ML-r²SCAN predicts that InSbAu in P321 has a formation energy of -0.1 eV/atom.
ML-PBEsol gives W<sub>4</sub>NiN<sub>6</sub> in P-6c2 a formation energy of -0.4 eV/atom.
ML-r²SCAN gives Ca<sub>6</sub>PdSb<sub>2</sub> in P-62m a formation energy of -0.8 eV/atom.
ML-r2SCAN+U predicts that Rb<sub>3</sub>AuNi<sub>2</sub>F<sub>9</sub> in C2/m has a formation energy of -2.4 eV/atom.
ML-r²SCAN gives Y5Th5Ge6C2 in P31m a formation energy of -0.8 eV/atom.
ML-r2SCAN+rVV10 gives FrBaP in P-1 a formation energy of -0.8 eV/atom.
ML-r²SCAN predicts that SrCaCu2Ag2S6 in P1 has a formation energy of -0.9 eV/atom.
ML-r²SCAN gives LaNiRu in P4/nmm a formation energy of -0.2 eV/atom.
ML-r2SCAN+rVV10 predicts that C<sub>5</sub>H<sub>15</sub>NO<sub>6</sub>P<sub>2</sub> in P-1 has a formation energy of -0.8 eV/atom.
ML-r²SCAN predicts that Lu<sub>6</sub>WO<sub>12</sub> in R-3 has a formation energy of -3.6 eV/atom.
ML-r2SCAN+rVV10 gives Al<sub>3</sub>BiO<sub>4</sub> in Pm-3m a formation energy of -2.4 eV/atom.
ML-r2SCAN+U predicts that N<sub>2</sub>WO<sub>7</sub> in P2<sub>1</sub>/c has a formation energy of -1.0 eV/atom.
ML-r²SCAN predicts that Rh<sub>2</sub>TaAl in P4/mmm has a formation energy of -0.9 eV/atom.
ML-r²SCAN gives La<sub>4</sub>Hf<sub>3</sub>Si<sub>4</sub>Ge<sub>4</sub>Rh in P6<sub>3</sub>mc a formation energy of -0.9 eV/atom.
ML-r²SCAN gives Ca2Al2Sn in Cmcm a formation energy of -0.5 eV/atom.
ML-r2SCANh gives Zn<sub>8</sub>Be<sub>8</sub>O<sub>15</sub>S in C2 a formation energy of -2.2 eV/atom.
ML-HSE06 predicts that SrPr2Sc2O7 in P42/mnm has a formation energy of -3.5 eV/atom.
ML-r2SCAN+rVV10 predicts that Rb3MgCl5 in I4/mcm has a formation energy of -2.3 eV/atom.
ML-r²SCAN predicts that TaCo<sub>3</sub>Sn<sub>2</sub>W<sub>2</sub> in P6<sub>3</sub>/m has a formation energy of 0.1 eV/atom.
ML-r²SCAN gives Sc<sub>2</sub>ZrP<sub>3</sub> in Pnma a formation energy of -1.6 eV/atom.
ML-r²SCAN predicts that Ir<sub>3</sub>ZnAl<sub>2</sub> in P4/mmm has a formation energy of -0.8 eV/atom.
ML-HSE06+D3 gives Cd<sub>3</sub>Bi<sub>6</sub>Te<sub>8</sub>S<sub>4</sub> in P-1 a formation energy of -0.3 eV/atom.
ML-r2SCAN+rVV10 gives BaAg<sub>2</sub>PuCl<sub>8</sub> in P-1 a formation energy of -1.8 eV/atom.
ML-r²SCAN gives EuCd<sub>3</sub>O<sub>5</sub> in Cmcm a formation energy of -1.7 eV/atom.